## triclinic NiV3Sb2P6O24 in P1
ML-HSE06 hybrid DFT results
predicted minimum direct energy gap: 1.8 eV

## orthorhombic InZnAcSe3 in Cmcm
ML-r²SCAN+rVV10 results
predicted minimum direct energy gap: 1.8 eV

## monoclinic Cs5ClF4 in C2/m
ML-r²SCAN+rVV10 results
predicted minimum direct energy gap: 5.6 eV

## trigonal PtCs3H5 in P32
ML-r2SCAN meta-GGA results
predicted minimum direct energy gap: 3.0 eV

## triclinic C18H18N2O in P-1
ML-HSE06 hybrid DFT results
predicted minimum direct energy gap: 3.6 eV

## trigonal V2HfSrO8 in P-3m1
ML-r2SCAN meta-GGA results
predicted minimum direct energy gap: 3.5 eV

## monoclinic Fe2BaSe2S2 in C2/m
ML-HSE06 hybrid DFT results
predicted minimum direct energy gap: 2.2 eV

## monoclinic In4Y4O10PF in Pm
ML-HSE06 hybrid DFT results
predicted minimum direct energy gap: 2.1 eV

## hexagonal GaIn7Fe6O21 in P63/m
ML-r²SCAN+U results
predicted minimum direct energy gap: 2.4 eV

## tetragonal In12Tl2Mg5Ge5Sb4P20 in I-42m
ML-r2SCAN meta-GGA results
predicted minimum direct energy gap: 0.6 eV

## monoclinic MoNa3KO5 in C2/m
ML-r2SCAN meta-GGA results
predicted minimum direct energy gap: 3.5 eV

## cubic ordered Ba0.5Sr0.5LaF5 in Fm-3m
ML-r²SCAN+U results
predicted minimum direct energy gap: 7.5 eV

## Li3Ce2CuBi2S8 in Cmc21
ML-r2SCAN meta-GGA results
predicted minimum direct energy gap: 0.5 eV

## Cs3AgTe2 in R-3c
ML-r²SCAN+rVV10 results
predicted minimum direct energy gap: 2.4 eV

## BiCaO3 in P21/c
ML-HSE06 hybrid DFT results
predicted minimum direct energy gap: 2.4 eV

## triclinic RbZnP7Ru2O23 in P-1
ML-HSE06 hybrid DFT results
predicted minimum direct energy gap: 2.2 eV